InAs0.75Sb0.25/In0.625Al0.25Ga0.125As0.5625Sb0.4375 heterojunction, (001) orientation, at the in-plane lattice constant of ZnTe / ML-HSE06+SOC (remark: this method failed a lab check) / valence band lineup (first layer measured from the second layer) 0.0 eV
Sc3Si6N11 (P4bm), neutral N vacancy, N-rich / ML-r2SCAN / E_form 4.2 eV